Q: What does ML-r2SCAN give for Ba3As4O13 in P-1?
A: The highest longitudinal phonon frequency at gamma is 956 cm-1.

Task: estimate the ML-r2SCAN result for FeV3CaO10 in C2/m, #12.
Answer: highest longitudinal phonon frequency at gamma 1026 cm-1

Q: What does ML-r2SCAN+rVV10 give for Be12Li2NaP9 in Cm, #8?
A: The highest longitudinal phonon frequency at gamma is 684 cm-1.

Q: What does ML-r2SCAN+rVV10 give for In4Te3S in P63mc, #186?
A: The highest longitudinal phonon frequency at gamma is 271 cm-1.